Within ML-hybrid DFT (HSE06), a triclinic SrNi₂(NO₄)₂(011̄) slab (#2) (from the bulk band edges) is found to have an IP of 7.60 eV. Within ML-r2SCAN+rVV10, rhombohedral LiPaI₆ (#148) is found to have a bulk modulus B of 13.7 GPa.